ML-r2SCAN predicts that Bi4O3(GaO3)2 (P21/c) (at 300 K) has a LTC along the c-axis of 1.04 W m-1 K-1.